Estimates, from a fitted model

For each compound: ML-estimated band gap [electronvolts]; ML-estimated compression modulus [GPa]; ML-estimated shear modulus [GPa]
Ba1.812H2.618Br0.96Cl0.04 is 3.1 29 18.3
Ag1.6Rb6.4SiS6 is 2.9 21 9.1
Nd2Cl0.7Br0.3CN3 is 3.1 80 30.4
RbV3Se0.5S1.5O12 is 1.9 47 29.7
Ge0.9Ti0.1O2 is 4.3 110 59
K4Ta2S11 is 2.5 19 9.3
NaZnBO3 is 3.2 67 30.4
Dy0.85Pr0.15Cl3 is 5.9 36 15.2